Estimates, from a fitted model

# ML-estimated band gap [electron volts]; ML-estimated point of fusion [kelvins]; ML-estimated shear modulus [GPa]
GaZnAsS is 2.12, 1547, 39
Sr2.97Ba0.03N0.92O0.06Sb is 1.16, 1717, 39
P0.99Te0.01 is 0.84, 880, 20
TaPrBa2O6 is 4.28, 2586, 56
Hf0.1W0.9Se2 is 1.40, 1622, 34
Mg2KBO3F2 is 7.72, 1387, 34
LiAl0.2Ga0.8Si2O6 is 7.37, 1581, 72
Yb6Mg3CdTe13 is 1.25, 1352, 16